Surrogate-model predictions

- monoclinic HfO2 (P21/c), Cu at an interstitial site next to Mo substituting for Hf: ML-estimated HSE06 neutral binding energy 1.21 eV